A fitted model's guesses for possibly hypothetical materials (not calculations)

With ML-r2SCAN+rVV10, we obtain for amorphous Mo71Hf14Zr8Ti7 oxide (remark: a learned potential made the glass) a Young's modulus of 53 GPa.
With ML-r²SCAN, we obtain for Ba3La2Sn4 (#12) a bulk modulus of 33.6 GPa.
Calculations on GaAu6Al3 (#1) with ML-r²SCAN yield a plasma frequency of 5.01 eV.
Calculations on the O_i defect in Ra3Zr2O7 (#42) (under the most favorable growth conditions for the defect) with ML-r2SCAN with HSE06 band edges (remark: further charges may be stable) yield a formation energy with Fermi level in mid gap of 1.19 eV.